compound & space group & system & method & remark & IP [eV] \\
\hline
monoclinic BaN$_{6}$W$_{2}$(1 1 $\bar{1}$) & #12 & from the bulk band edges & ML-r2SCAN+U & - & 5.10 \\
monoclinic F$_{6}$InPbZn(0 1 0) & #5 & from the bulk band edges & ML-HSE & - & 7.05 \\
orthorhombic BClN$_{2}$Sr$_{2}$(2 0 1) & #62 & from the bulk band edges & ML-HSE & - & 4.34 \\
PbZrO4 & I41md & (101) surface, from the bulk band edges & ML-r²SCAN & - & 7.10 \\
tetragonal Al$_{2}$MgP$_{4}$Si(1 0 1) & #121 & from the bulk band edges & ML-r²SCAN & - & 5.52 \\
C14H20N2NaO2P & Cc & (101) surface, from the bulk band edges & ML-HSE & - & 5.89 \\
orthorhombic BaSiSr(0 0 1) & #62 & from the bulk band edges & ML-r²SCAN & - & 2.09 \\
orthorhombic ErInSe$_{5}$Sr$_{2}$(0 1 0) & #36 & from the bulk band edges & ML-r2SCAN+rVV10 & 4f levels left out & 6.23 \\
monoclinic F$_{9}$OV$_{2}$(0 1 0) & #8 & from the bulk band edges & ML-HSE & - & 10.58 \\
Rb2CeAt6 & Fm-3m & (111) surface, from the bulk band edges & ML-HSE & - & 5.94 \\
monoclinic CaO$_{7}$Ti$_{2}$Zr(0 0 1) & #5 & from the bulk band edges & ML-r²SCAN & - & 8.20 \\
triclinic B$_{2}$MgO$_{8}$Si$_{2}$(0 1 $\bar{1}$) & #2 & from the bulk band edges & ML-HSE & - & 8.49 \\
triclinic CuH$_{20}$Li$_{2}$N$_{6}$O$_{22}$P$_{6}$Sn$_{2}$(0 1 0) & #2 & from the bulk band edges & ML-HSE & - & 7.54 \\
monoclinic As$_{4}$Ba$_{3}$Ge$_{2}$(1 0 $\bar{1}$) & #14 & from the bulk band edges & ML-HSE & - & 3.76 \\
CsIn3P2S2 & P-4m2 & (001) surface, from the bulk band edges & ML-r²SCAN & - & 2.32 \\
tetragonal Bi$_{2}$BrDyO$_{4}$(1 1 3) & #123 & from the bulk band edges & ML-r²SCAN & 4f levels left out & 5.95 \\
monoclinic MoN$_{3}$Sm(1 1 0) & #15 & from the bulk band edges & ML-r²SCAN & 4f levels left out & 5.68 \\
KGe3AsP2 & Pmc21 & (011) surface, from the bulk band edges & ML-HSE & - & 4.57 \\
orthorhombic As$_{2}$GaLiRb$_{2}$(1 1 0) & #72 & from the bulk band edges & ML-HSE & - & 2.82 \\
triclinic GeO$_{10}$Sn$_{4}$(1 1 2) & #2 & from the bulk band edges & ML-r²SCAN & - & 8.10 \\
tetragonal O$_{7}$Ti$_{2}$Tm$_{2}$(1 1 2) & #88 & from the bulk band edges & ML-HSE & 4f levels left out & 7.74 \\
tetragonal CaH$_{2}$(0 0 1) & #136 & from the bulk band edges & ML-r²SCAN & - & 4.94 \\
trigonal CdMg$_{2}$Te$_{3}$(10$\bar{1}$1) & #156 & from the bulk band edges & ML-r2SCAN+rVV10 & - & 5.99 \\
monoclinic LuO$_{14}$Ti$_{4}$Y$_{3}$(1 1 0) & #15 & from the bulk band edges & ML-r²SCAN & - & 6.61 \\